Q: What does ML-r2SCAN+rVV10 give for BP(111)A [F-43m] on top of Mo5Si3(101) [I4/mcm] (remark: this method failed a lab check)?
A: The work of separation is 3.99 J/m².

Task: estimate the ML-r2SCAN+rVV10 result for Y2C(0001) [R-3m] on top of TiO2(110) [P42/mnm] (remark: this method failed a lab check).
Answer: work of separation 3.02 J/m²

Q: What does ML-r2SCAN+rVV10 give for SiTe2(0001) [P-3m1] on top of LaOF(100) [P4/nmm] (remark: this method failed a lab check)?
A: The work of separation is 0.34 J/m².

Q: What does ML-r2SCAN+rVV10 give for F-43m LiZnP(110) on P63/mmc Tm(0001) (remark: this method failed a lab check)?
A: The work of separation is 2.23 J/m².

Q: What does ML-r2SCAN+rVV10 give for VIr3(100) [Pm-3m] on top of Sr3P4(110) [Fdd2] (remark: this method failed a lab check)?
A: The work of separation is 2.92 J/m².

Q: What does ML-r2SCAN+rVV10 give for CsH(100) [Fm-3m] on top of MgTe2(100) [Pa-3] (remark: this method failed a lab check)?
A: The work of separation is 0.23 J/m².

Q: What does ML-r2SCAN+rVV10 give for CaO(100) [Fm-3m] on top of Mg2NF(101) [I41/amd] (remark: this method failed a lab check)?
A: The work of separation is 0.83 J/m².

Q: What does ML-r2SCAN+rVV10 give for RbErO2(10-14) [R-3m] on top of NaHoS2(0001) [R-3m] (remark: this method failed a lab check)?
A: The work of separation is 0.69 J/m².

Q: What does ML-r2SCAN+rVV10 give for Ba3Nb2O8(01-12) [R-3m] on top of Yb(111) [Fm-3m] (remark: this method failed a lab check)?
A: The work of separation is 1.27 J/m².

Q: What does ML-r2SCAN+rVV10 give for Mo(110) [Im-3m] on top of SrSn(001) [Cmcm], fit 2 (remark: this method failed a lab check)?
A: The work of separation is 2.24 J/m².

Q: What does ML-r2SCAN+rVV10 give for TaN(10-11) [P-6m2] on top of SiGe(110) [F-43m] (remark: this method failed a lab check)?
A: The work of separation is 3.51 J/m².

Q: What does ML-r2SCAN+rVV10 give for Im-3m Mo(110) on P6/mmm AlB2(10-11) (remark: this method failed a lab check)?
A: The work of separation is 4.25 J/m².

Q: What does ML-r2SCAN+rVV10 give for LaAsTe(001) [Pnma] on top of Ga2AsP(100) [P-4m2] [zincblende (110)], fit 3 (remark: this method failed a lab check)?
A: The work of separation is 0.75 J/m².

Q: What does ML-r2SCAN+rVV10 give for Mo(110) [Im-3m] on top of Li3P(0001) [P63/mmc] (remark: this method failed a lab check)?
A: The work of separation is 1.46 J/m².

Task: estimate the ML-r2SCAN+rVV10 result for InBr(010) [Cmcm] on top of CdTe(110) [F-43m], fit 2 (remark: this method failed a lab check).
Answer: work of separation 0.28 J/m²

Q: What does ML-r2SCAN+rVV10 give for MoC(10-10) [P-6m2] on top of ZnSe(110) [F-43m] (remark: this method failed a lab check)?
A: The work of separation is 0.98 J/m².

Q: What does ML-r2SCAN+rVV10 give for LuNiSb(110) [F-43m] on top of BaMgF4(010) [Cmc21] (remark: this method failed a lab check)?
A: The work of separation is 0.72 J/m².

Task: estimate the ML-r2SCAN+rVV10 result for P63/mmc Re(0001) on C2/c Nb2O5(100) (remark: this method failed a lab check).
Answer: work of separation 1.94 J/m²

Q: What does ML-r2SCAN+rVV10 give for ZrO2(001) [P42/nmc] on top of GaP(110) [F-43m] (remark: this method failed a lab check)?
A: The work of separation is 0.85 J/m².

Q: What does ML-r2SCAN+rVV10 give for Ta3AlC2(0001) [P63/mmc] on top of Pr2O2Te(103) [I4/mmm] (remark: this method failed a lab check)?
A: The work of separation is 1.93 J/m².

Q: What does ML-r2SCAN+rVV10 give for Nb3Ge(100) [Pm-3n] on top of Sc5Si3(10-10) [P63/mcm], fit 3 (remark: this method failed a lab check)?
A: The work of separation is 3.48 J/m².

Q: What does ML-r2SCAN+rVV10 give for VNi3(001) [I4/mmm] on top of Al4C3(0001) [R-3m], fit 2 (remark: this method failed a lab check)?
A: The work of separation is 2.43 J/m².

Task: estimate the ML-r2SCAN+rVV10 result for BAs(110) [F-43m] on top of Ge(111) [Fd-3m] (remark: this method failed a lab check).
Answer: work of separation 1.58 J/m²

Q: What does ML-r2SCAN+rVV10 give for Nb(100) [Im-3m] on top of NaI(100) [Fm-3m] (remark: this method failed a lab check)?
A: The work of separation is 0.62 J/m².

Task: estimate the ML-r2SCAN+rVV10 result for CdTe(110) [F-43m] on top of Ti2AlC(0001) [P63/mmc] (remark: this method failed a lab check).
Answer: work of separation 2.51 J/m²

Q: What does ML-r2SCAN+rVV10 give for LaMg3(111) [Fm-3m] on top of Ti5Si4(001) [P41212] (remark: this method failed a lab check)?
A: The work of separation is 2.57 J/m².

Q: What does ML-r2SCAN+rVV10 give for Mo(111) [Im-3m] on top of ZrRh3(111) [Pm-3m] (remark: this method failed a lab check)?
A: The work of separation is 4.56 J/m².

Task: estimate the ML-r2SCAN+rVV10 result for ZnTe(100) [F-43m] on top of TiAl3(001) [I4/mmm], fit 2 (remark: this method failed a lab check).
Answer: work of separation 1.88 J/m²

Task: estimate the ML-r2SCAN+rVV10 result for I-42d CdSnP2(101) on P-31m Ta2N(10-10) (remark: this method failed a lab check).
Answer: work of separation 2.57 J/m²

Task: estimate the ML-r2SCAN+rVV10 result for I-42d AgAlS2(101) on Im-3m Na(110), fit 4 (remark: this method failed a lab check).
Answer: work of separation 1.08 J/m²

Q: What does ML-r2SCAN+rVV10 give for Pm-3m Ni3Ge(110) on Cmc21 Ti2ON2(110) (remark: this method failed a lab check)?
A: The work of separation is 2.50 J/m².

Q: What does ML-r2SCAN+rVV10 give for PtP2(110) [Pa-3] on top of SiO2(100) [P41212] (remark: this method failed a lab check)?
A: The work of separation is 1.94 J/m².